ML-DFT-r2SCAN gives tetragonal VPd6Se (P4/mmm) an elastic constant C13 of 133 GPa.
ML-DFT-r2SCAN gives hexagonal ZrNiSb (P-62m) an elastic constant C13 of 108 GPa.
ML-r2SCAN+rVV10 gives orthorhombic Cs5BiHfO3 (Cmc21) an elastic constant C13 of 12 GPa.
ML-DFT-r2SCAN predicts that CoGeTe (Pbca) has an elastic constant C13 of 53 GPa.
ML-DFT-r2SCAN gives tetragonal Ba2Rh2Cd (P4/mbm) an elastic constant C13 of 38 GPa.
ML-DFT-r2SCAN predicts that orthorhombic KPtAuO4 (Imma) has an elastic constant C13 of 55 GPa.
ML-DFT-r2SCAN gives monoclinic Nb4MnCP2 (Pm) an elastic constant C13 of 126 GPa.
ML-r2SCAN+rVV10 predicts that Mn2RhSi6 (P-31m) has an elastic constant C13 of 90 GPa.
ML-DFT-r2SCAN gives monoclinic Ba2Fe2Sn (C2/c) an elastic constant C13 of 22 GPa.
ML-r2SCAN+U predicts that trigonal Ca2Mn2Ta2O9 (P-3c1) has an elastic constant C13 of 84 GPa.
ML-DFT-r2SCAN predicts that triclinic Mn6ON3 (P1) has an elastic constant C13 of 63 GPa.
ML-r2SCAN+rVV10 predicts that monoclinic Cu2CdGeTeSe3 (Cm) has an elastic constant C13 of 52 GPa.
ML-r2SCAN+rVV10 predicts that orthorhombic LaYbSe3 (Cmcm) has an elastic constant C13 of 46 GPa.
ML-r2SCAN+U gives orthorhombic AlV3O7 (Pnma) an elastic constant C13 of 117 GPa.
ML-DFT-r2SCAN predicts that rhombohedral Ca4Ga3Ge (R-3m) has an elastic constant C13 of 18 GPa.
ML-DFT-r2SCAN gives Y3Cu4Si4 (Immm) an elastic constant C13 of 56 GPa.